| compound | theory | remark | ideal work of separation [J/m²] |
|---|---|---|---|
| CuPd(110) on Li2O(111) (antifluorite structure) | ML-r2SCAN+rVV10 | this method failed a lab check | 0.82 |
| Ga2O3(11−20) (corundum structure)–RuAl(110) interface | ML-r2SCAN+rVV10 | this method failed a lab check | 1.99 |
| AlN(11−20) (wurtzite structure)–Sn(100) interface | ML-r2SCAN+rVV10 | this method failed a lab check | 1.01 |
| Nb-terminated Nb2AlC(0001) (211 MAX structure)–Pt(111) interface | ML-r2SCAN+rVV10 | this method failed a lab check | 6.06 |